formula	space group	case	theory	result
triclinic CdInAlTe2Se2	P1, no. 1	-	ML-r2SCAN with spin–orbit coupling	hole-band spin splitting 3.2 meV
orthorhombic Cu2ZnGeO2S2	Fmm2, no. 42	-	ML-r2SCAN	cohesive energy with SOC 4.0 eV/atom
rhombohedral Cu3Ba(OH)6F2	R-3m, no. 166	-	ML-r2SCAN	vibrational free energy at 200 K 131 meV/atom
Y2RhSc8	P4/mmm	-	ML-r2SCAN	modulus of hydrostatic compression 59 GPa
monoclinic Pd3NiZn8	C2/m, no. 12	-	ML-r2SCAN	unscreened Drude plasma frequency ħω_p 6.7 eV
EuBiAl2O8	F222	-	ML-r2SCAN+U	Debye temperature 449 K
cubic LiZr2Zn3	P4_332, no. 212	-	ML-r2SCAN	longitudinal acoustic velocity 5.1 km s⁻¹
SrLa2TiO6	R3	-	ML-r2SCAN	effective mass of holes in the a–b plane 4 m₀
tetragonal Nb14AgGa	P4/mmm, no. 123	-	ML-r2SCAN	minimum plasma frequency 4.4 eV
tetragonal Na4Bi4W7SO32	I-4, no. 82	-	ML-r2SCAN	maximum IR mode intensity 7620 km/mol
monoclinic Y3IrGe3	C2/m, no. 12	-	ML-r2SCAN	absorption cross section per unit volume of a small sphere in water from 400 to 700 nm 13 μm²/μm³
BeSiAsP	I212121	(110) surface, from the bulk band edges	ML-HSE06	electron affinity χ 4.2 eV
orthorhombic La4CS2	Cmmm, no. 65	-	ML-r2SCAN	universal anisotropy index A^U 0.8
rhombohedral Ag3NiSb3S8	R-3m, no. 166	-	ML-r2SCAN	intensity reflection coefficient at 450 nm 44 %
Cu2AuC	P63/mmc	-	ML-r2SCAN	ρ 11 g/cc
monoclinic KNaMnO2	C2/m, no. 12	-	ML-r2SCAN+U shifted to the HSE06 gap	Δn (long-wavelength limit) 0.04
monoclinic rubidium bisulfide	P2_1/m, no. 11	-	ML-r2SCAN	vibrational free energy at 200 K 53 meV/atom
hexagonal Ba2ZnNiO5	P-6m2, no. 187	-	ML-r2SCAN+U shifted to the HSE06 gap	photon energy hν at the 10 per micron onset of direct absorption 3.2 eV
cubic Sn13S3	Fd-3m, no. 227	-	ML-r2SCAN	DOS(E_F) 0.14 per eV per atom
rhombohedral Bi2Te2S	R-3m, no. 166	-	ML-r2SCAN+rVV10	electron effective mass along c 0.4 m₀
orthorhombic ScAlAs2	Pmc2_1, no. 26	at a temperature of 300 K	ML-r2SCAN	lattice thermal diffusivity α_L 7 mm²/s
rhombohedral Pt2CuIn4	R-3m, no. 166	-	ML-r2SCAN	elastic constant C33 142 GPa
triclinic Cs12Sc2As3O14	P-1, no. 2	-	ML-rev-vdW-DF2	DOS(E_F) 0.19 per eV per atom
monoclinic Li2PtSnS4	P2/m, no. 10	-	ML-r2SCAN	electron density-of-states effective mass 0.9 m₀